The ML-estimated band gap of C9O12ClAs is 4.6 electronvolts (room temperature).

The ML-estimated band gap of AgSbSCl2 is 2.1 electronvolts (room temperature).